Surrogate-model predictions for possibly hypothetical materials (not first-principles results).

[ML-r2SCAN meta-GGA] LiLa4CuO8 in Cmmm, (010) surface, from the bulk band edges: IP = 4.63 eV
[ML-r2SCAN meta-GGA] CdBF4 in Pc, No. 7, (010) face, from the bulk band edges: IP = 7.42 eV
[ML-HSE06 hybrid DFT] ScOF in Pnma, No. 62, (210) face, from the bulk band edges: IP = 8.20 eV
[ML-HSE06 hybrid DFT] Ba3Rh2MoO9 in P6_3/mmc, No. 194, (0001) face, from the bulk band edges: IP = 4.76 eV
[ML-r2SCAN meta-GGA] CsRb2PaO4 in C2/m, No. 12, (11-2) face, from the bulk band edges: IP = 3.33 eV
[ML-HSE06 hybrid DFT] Ca2WO5 in C2, No. 5, (112) face, from the bulk band edges: IP = 7.16 eV
[ML-r2SCAN+rVV10] MgHg2O3 in P42/mmc, (201) surface, from the bulk band edges: IP = 5.88 eV
[ML-r2SCAN meta-GGA] GdSiS3 in P2_1/c, No. 14, (010) face, from the bulk band edges: IP = 5.91 eV